{"compound": "CuAu(101) coating on Ta2C(01−11) (anti-CdI2 type)", "method": "ML-r²SCAN+rVV10", "remark": "this method failed a lab check", "work of adhesion (capped at twice the metal surface energy) [J/m2]": 2.9}
{"compound": "monoclinic SrSn2I6", "space_group": "C2/m", "method": "ML-r²SCAN+rVV10", "electron mass parallel to the c-axis [m₀]": 1.2}
{"compound": "trigonal EuAs2S6", "space_group": "P-31m", "method": "ML-DFT-r2SCAN", "633 nm reflectance [%]": 23}
{"compound": "trigonal FeGa2F9", "space_group": "P-3m1", "method": "ML-r²SCAN+U", "volume per atom [Å3/atom]": 13}
{"compound": "rhombohedral WOBr4", "space_group": "R-3c", "method": "ML-r²SCAN+rVV10", "electron density-of-states effective mass [m₀]": 3}
{"compound": "monoclinic Y3Si2Se8I", "space_group": "C2/c", "system": "at T = 300 K", "method": "ML-DFT-r2SCAN", "frequency at 50% cumulative lattice thermal conductivity [1/cm]": 30}
{"compound": "rhombohedral CaHf(BO3)2", "space_group": "R-3", "system": "neutral missing Ca atom (v(Ca)), Ca-rich regime", "method": "ML-DFT-r2SCAN", "unrelaxed defect formation energy [eV]": 13}
{"compound": "orthorhombic Ca4ZnGa3", "space_group": "Pmm2", "method": "ML-DFT-r2SCAN", "650 nm reflectance [%]": 62}
{"compound": "Ti6Sn7O26", "space_group": "P21", "method": "ML-DFT-r2SCAN", "m*_DOS,h [m₀]": 2.9}
{"compound": "Ta3MnCu2O9F3", "space_group": "P-1", "method": "ML-DFT-r2SCAN", "m*_DOS,h [m₀]": 12}
{"compound": "tetragonal In2GeSe", "space_group": "I-42d", "method": "ML-GW (G0W0 from HSE06)", "estimated lowest direct bandgap including spin-orbit interaction [eV]": 0.5}
{"compound": "tetragonal RuAu2", "space_group": "I4/mmm", "method": "ML-DFT-r2SCAN", "450 nm reflectance [%]": 64}
{"compound": "monoclinic Ra2AsBr", "space_group": "Cc", "method": "ML-r²SCAN+rVV10", "energy difference between the first and second conduction bands [eV]": 0.8}
{"compound": "orthorhombic Sr6Al3Zn3In24Sn5", "space_group": "Pnma", "method": "ML-DFT-r2SCAN", "average imaginary part of the interband relative permittivity (800–2500 nm)": 66}
{"compound": "orthorhombic SnAuSc2", "space_group": "Cmcm", "method": "ML-DFT-r2SCAN", "Young's modulus E [GPa]": 108}
{"compound": "triclinic IrO3", "space_group": "P-1", "method": "ML-r²SCAN+rVV10", "largest atomic magnetic moment [Bohr magnetons]": 0.36}